# Estimates from a network trained on simulations

La<sub>3</sub>F<sub>8</sub> in #221 / ML-r2SCAN / predicted bandgap 0.00 eV
K<sub>5</sub>SrVBr<sub>9</sub> in #8 / ML-r²SCAN+U and HSE06 / static dielectric constant ε<sub>0</sub> 5.68
Cu(100)/single-layer ZrS<sub>3</sub> junction / ML-r²SCAN+rVV10 / W<sub>ad</sub> (unrelaxed) 2.07 J/m2
InSb<sub>3</sub>Se<sub>6</sub> in #12 / ML-r²SCAN+rVV10 / directionally averaged lattice thermal conductivity κ<sub>l</sub> at 300 K for a monoisotopic composition (Peierls–Boltzmann equation, r2SCAN) 1.07 W/(m·K)
Hf<sub>2</sub>Ti<sub>2</sub>Be<sub>3</sub>CoOs in #166 / ML-r2SCAN / K<sub>0</sub> 157 GPa
BaNi<sub>2</sub>(VO<sub>4</sub>)<sub>2</sub> in #148 / ML-r²SCAN+U (remark: without LO-TO splitting) / highest Γ-point phonon frequency 933 cm^-1
ZnNi<sub>2</sub>O<sub>3</sub> in #71 / ML-HSE06 / electronic part of the relative permittivity (ε<sub>el</sub>) 4.78
ordered Cd<sub>0.2</sub>Zn<sub>0.8</sub>Te<sub>0.8</sub>S<sub>0.2</sub> in #82, interstitial O atom / an ML model of the study of a defect (r²SCAN+rVV10, against HSE06's band edges) (remark: further charges may be stable) / E<sub>form</sub> (mid-gap Fermi level, growth conditions favoring the defect) 1.62 eV